These calculated values have been blurred a little, so none is exact

According to approximate HSE06, the nearest-neighbour pair of the Ti_Hf substitutional defect and substitutional Si on the Hf site in HfO2 [Pca21] (remark: the host may rearrange around Si_Hf–Ti_Hf(+2)) has a transition level above valence band (+2/+1) of 0.38 eV.
According to approximate HSE06, one Zn atom in place of a host Al atom immediately neighbouring substitutional C on the Al site in α-Al2O3 [R-3c] has a transition level for -1/-2 relative to the VBM of 5.73 eV.